{"formula": "Al2SbP", "sg": "P-4m2", "case": "Sb on P's site, in the growth that favours it most", "xc": "ML-r²SCAN+rVV10 with HSE06 band edges", "remark": "further charges may be stable", "formation energy with the Fermi level at midgap [eV]": 0.0}
{"formula": "C5 I1 In4 N2 O5", "sg": "#4", "xc": "ML-r²SCAN+rVV10", "remark": "without LO-TO splitting", "highest phonon wavenumber at q = 0 (without LO–TO splitting) [cm^-1]": 2051}